- CrSn2V3(SiO4)6 [P1]: ML-r2SCAN+U modulus of elasticity in shear 63 GPa
- Mg3V2S8 [C2/c], (010) surface plane: ML-DFT-r2SCAN surface energy 0.30 J m-2
- interface of AlGaSb (50% Al) with In0.5Ga0.5As0.3125Sb0.6875 on InP(001): ML-HSE06+SOC (remark: this method failed a lab check) conduction-band edge of the second layer above that of the first layer -0.49 eV
- cubic NiAl (111) on top of orthorhombic Ca2SiO4 (100), coincidence cell 2: ML-r2SCAN+rVV10 with HSE06 band edges (remark: this method failed a lab check) φBn 1.75 eV
- MnC4 [Immm], (001) surface plane: ML-DFT-r2SCAN WF 4.57 eV
- interface of GaAsP (12.5% P) with InGaP (31.25% In) on In0.205Ga0.795As(001): ML-HSE06+SOC (remark: this method failed a lab check) valence-band edge of the first layer above that of the second layer 0.33 eV
- interface of InGaAs (43.75% In) with InAlP (25% In) on In0.25Al0.75As(001): ML-HSE06+SOC (remark: this method failed a lab check) conduction-band edge of the second layer above that of the first layer 0.36 eV
- WNI3 (2L): ML-r2SCAN+rVV10 (remark: this method failed a lab check) work of adhesion 0.234 J m-2
- Cs8Tl4Ga3FeO16 [P212121]: ML-DFT-r2SCAN (remark: without LO-TO splitting) highest Γ-point phonon frequency 707 cm^-1
- Os7RhSb8 [R3]: ML-r2SCAN, quasi-harmonic to first order mean linear thermal expansion coefficient at room temperature from r2SCAN 5.9 10⁻⁶/K
- BaAg3Al5 [Cmcm], neutral Al vacancy, Al-rich: ML-DFT-r2SCAN defect formation enthalpy ΔHf 0.89 eV
- BiTiTaO6 [P-31c], H(i): ML-r2SCAN with HSE06 band edges (remark: further charges may be stable) (+1/0) donor level above the valence band 2.64 eV